Rough figures, taken from calculations and perturbed at random.

At the approximate r2SCAN (VASP, relaxed, force limit: 0.02, k points: 4) level, the segregation energy relative to the bulk for an atom of sulfur inserted among 1 Ti and 4 Si neighbours in a void of the amorphous Ti0.50Si0.50 contact film on Si (sample no. 1, site no. 2) is -2.6 eV.
For the segregation energy relative to the bulk of In for Si in plane 2 (site 4, with 1 Ti and 4 Si as neighbours) at a contact of amorphous Ti0.50Si0.50 on Si, sample 19, approximate r2SCAN (VASP, relaxed) yields about -0.87 eV.
With exchange and correlation described by approximate r2SCAN (Ansatz, on VASP's structure), the segregation energy relative to the bulk for Ga for Ge in plane 2 (site 3, with 2 Ge and 2 Si as neighbours) at a contact of amorphous Ti0.33(Si,Ge)0.67 on Si0.5Ge0.5, sample 2 is 0.0 eV.
In the approximate r2SCAN (VASP, relaxed) description of B for Ge in plane 4 (site 4, with 1 Ge and 3 Si as neighbours) at a contact of amorphous Ti0.33(Si,Ge)0.67 on Si0.5Ge0.5, sample 2, the segregation energy relative to the bulk is about 0.45 eV.
Method: approximate HSE06+SOC; property: segregation energy relative to the bulk; structure: interstitial Sb in the amorphous film of an a-Ti0.50Si0.50/Si contact (site 2, 3 Ti and 6 Si neighbors, wide sample 7); value: about -0.6 eV.
Approximate r2SCAN (VASP, relaxed, force limit: 0.01) | the tin impurity occupying silicon site 1 in plane 4, surrounded by 4 Si, at an amorphous Hf0.50Si0.50 contact on silicon (sample 4) | segregation energy relative to the bulk | about 0.29 eV
For the a-Ti0.50Si0.50/Si contact with Si-site Sn in the film (wide sample #10, site #10, neighbors 4 × Ti, 3 × Si), the segregation energy relative to the bulk expected from approximate HSE06+SOC (Ansatz) is -0.3 eV.
When the gallium impurity occupying silicon site 1 in plane 3, surrounded by 4 Si, at an amorphous Ti0.50Si0.50 contact on silicon (sample 2) is treated with approximate r2SCAN (VASP, relaxed), the segregation energy relative to the bulk is about -0.88 eV.
[approximate HSE06+SOC] The segregation energy relative to the bulk for carbon replacing silicon at site 2 (surrounded by 3 Hf and 3 Si) in atomic plane 1 of sample 3 of an amorphous Hf0.50Si0.50 contact on silicon is -0.84 eV.
For reference, the approximate r2SCAN (Ansatz, unrelaxed, k points: 2) segregation energy relative to the bulk for an amorphous Ti0.50(Si,Ge)0.50 contact on Si0.5Ge0.5 (sample 4) with P in place of the plane-1 Si atom at site 1 (adjacent to 2 Ti, 1 Ge and 3 Si) is about -0.40 eV.
This section concerns Sb for Si in plane 2 (site 4, with 2 Ti and 3 Si as neighbours) at a contact of amorphous Ti0.50Si0.50 on Si, sample 23, whose segregation energy relative to the bulk in approximate r2SCAN (VASP, relaxed, force limit: 0.01) is about -1.38 eV.
We consider Ga for Si in plane 3 (site 1, with 3 Ge and 1 Si as neighbours) at a contact of amorphous Ti0.50(Si,Ge)0.50 on Si0.5Ge0.5, wide sample 7, for which the approximate HSE06+SOC segregation energy relative to the bulk is -0.44 eV.
In approximate r2SCAN (VASP, relaxed, cutoff ev: 420, force limit: 0.015, spin orbit: False), the segregation energy relative to the bulk associated with antimony replacing silicon at site 4 (surrounded by 3 Ti and 3 Si) in atomic plane 2 of sample 14 of an amorphous Ti0.50Si0.50 contact on silicon is -0.8 eV.
Note that the approximate r2SCAN (VASP, relaxed) segregation energy relative to the bulk for sample 1 of Si0.5Ge0.5 contacted by amorphous Ni0.50(Si,Ge)0.50 with the Si atom at site 2 of plane 2 (adjacent to 2 Ge and 2 Si) replaced by In is -0.39 eV.
Method: approximate HSE06+SOC; property: segregation energy relative to the bulk; structure: an amorphous Ti0.62(Si,Ge)0.38 contact to Si0.5Ge0.5 with P replacing Ge at film site 1 (neighbors: 3 Ti + 2 Si, sample 1); value: -1.92 eV.
